Ba$_{3}$La$_{3}$Hf$_{4}$Ga$_{6}$Rh$_{8}$ in Cm was studied in ML-r2SCAN meta-GGA, where its r.m.s. Fermi speed equals 2.69 ×10⁵ m/s.

Within ML-r2SCAN meta-GGA, LaNi3Pt12 in P4/mmm is found to have a reflectance at the dip minimum of 58.0 %.

Within ML-r2SCAN meta-GGA, Rb$_{6}$NiH$_{8}$ in Fm$\bar{3}$m is found to have a density of states effective mass for electrons of 1.28 m₀.

Ca$_{2}$ReN$_{3}$ in P$\bar{1}$ (at a temperature of 300 K) was studied in ML-r2SCAN meta-GGA, where its phonon thermal conductivity parallel to c equals 3.42 W/mK.

Within ML-r2SCAN+U shifted to the HSE06 gap, NaInNpBr$_{6}$ in P$\bar{3}$1c is found to have an optical birefringence (λ → ∞) of 0.0234.

rutile PdO$_{2}$ was studied in ML-r2SCAN meta-GGA, where its reflectance at 450 nm equals 37.9 %.

Within ML-r2SCAN meta-GGA, Ba$_{2}$Ge$_{2}$Bi in P2$_{1}$/m is found to have a vibrational free energy F$_{vib}$ at T = 50 K of 15.8 meV per atom.

Within ML-r2SCAN+rVV10, La$_{6}$P$_{2}$SeTe$_{3}$ in C2/m is found to have a volume-normalised absorption cross-section of a small spherical particle in water over 400–700 nm of 8.70 μm²/μm³.